Estimated by a model fitted to DFT

Compound; Symmetry; Case; Method; Migration barrier [eV]
HfO2; P21/c; Ru migration by the interstitial mechanism, monoclinic, charge +2; ML-r²SCAN; 3.8
rutile titanium(IV) oxide; -; diffusion of the Zn_{Ti}-V_{Ti} complex, -6 charge state; estimated HSE; 1.53
zinc monoselenide; -; S hopping between interstitial positions, neutral; ML-predicted HSE; 0.87
Al2O3; C2/m; Ag migration by the vacancy mechanism, θ-phase, on Al's site, paired with a vacancy of Al, charge -5; ML-estimated r²SCAN; 2.29
3C-carborundum; -; diffusion of the Sc_{Si}-V_{Si} complex, +1 charge state; surrogate r²SCAN; 4.9
α-quartz silicon(IV) oxide; -; H hopping between interstitial positions, -1 charge state; ML-estimated HSE; 0.72
elemental silicon; -; Cr hopping between interstitial positions, +1 charge state; surrogate r²SCAN; 0.73
YOF; R-3m; vanadium migration by the interstitial mechanism, rhombohedral, charge +2; ML-predicted HSE; 2.1